These calculated values have been blurred a little, so none is exact

1. 4H-SiC (P63mc, no. 186), pair made of boron substituting for silicon and chlorine substituting for carbon: approximate HSE06 E_bind (Fermi energy at the valence band edge, > 0 is attractive) 2.82 eV
2. monoclinic HfO2 (P21/c, no. 14), pair made of niobium substituting for hafnium and tin substituting for hafnium: approximate HSE06 E_bind (Fermi level at the host's own trapped hole's level, > 0 is attractive) 0.13 eV